| Crystal | Symmetry | Case | Functional | Remark | Result |
|---|---|---|---|---|---|
| tetragonal W2GeAs3 | P-4m2 | - | ML-r²SCAN | - | colour CIELAB (L*) 74.1 |
| tetragonal AuRhTi2 | P4/mmm | - | ML-r²SCAN | - | least unscreened plasma energy over polarisations 4.00 eV |
| trigonal Rh2Ru2IrLa5 | P-3m1 | - | ML-r²SCAN | - | sunlight absorbed by an opaque piece 42.1 % |
| monoclinic MnBeSi2O6 | C2/c | for T = 300 K | ML-r²SCAN+U | - | lattice thermal conductivity 7.1 W/(m K) |
| rhombohedral HfHgO3 | R3c | - | ML-r²SCAN | - | hole Frohlich coupling 4.1 |
| Pt(100) on hexagonal C(0001), lattice match 2 | - | - | ML-r²SCAN+rVV10 | - | contact potential 1.50 eV |
| monoclinic NiRbF4 | C2/c | for T = 300 K | ML-r²SCAN+U | - | lattice thermal conductivity (c) 1.64 W/(m K) |
| Zr78Co22 metallic glass | - | - | ML-r²SCAN | a learned potential made the glass | mean coordination 12.4 |
| monoclinic AuGa14Al2Ca7Ba16 | Pm | - | ML-r²SCAN | - | sunlight absorbed by an opaque piece 47.7 % |
| rhombohedral ScGeO2 | R-3m | neutral O-site vacancy (VO) | ML-r²SCAN | - | change of the net moment by a vacancy 0.000 μB |
| orthorhombic NbTi3N2 | Cmcm | - | ML-r²SCAN | - | volume 12.5 Å³ per atom |
| triclinic TaLaON2 | P1 | - | ML-r²SCAN | - | isochoric specific heat at 298 K 0.268 J/(g K) |